Estimated by a model fitted to DFT

When migration of the I$_{O}$–V$_{O}$ pair in corundum aluminum oxide (charge state +3) is calculated with surrogate DFT-r2SCAN, the migration barrier is 2.93 eV.

We ran ML-predicted DFT-r2SCAN on Hf migration by the interstitial mechanism in SiC [P63mc] (4H, charge +1) and found that its migration barrier is 2.16 eV.

We ran surrogate DFT-r2SCAN on La$_{i}$ diffusion in rutile germania (charge state +3) and found that its migration barrier is 1.83 eV.

We ran surrogate DFT-r2SCAN on W$_{i}$ diffusion in orthorhombic yttrium fluoride (charge state +3) and found that its migration barrier is 2.06 eV.

We ran estimated DFT-r2SCAN on W migration by the vacancy mechanism in In2O3 [Ia-3] (bixbyite, on In's site, paired with a vacancy of In, charge -3) and found that its migration barrier is 2.78 eV.

We ran ML-DFT-HSE06 on W$_{i}$ diffusion in monoclinic hafnia (charge state +6) and found that its migration barrier is 2.46 eV.

When Au$_{i}$ diffusion in monoclinic zirconium dioxide (charge state +1) is calculated with ML-predicted DFT-HSE06, the migration barrier is 2.27 eV.

We ran estimated DFT-r2SCAN on migration of the W$_{Cd}$–V$_{Cd}$ pair in zinc blende cadmium telluride (charge state -2) and found that its migration barrier is 1.57 eV.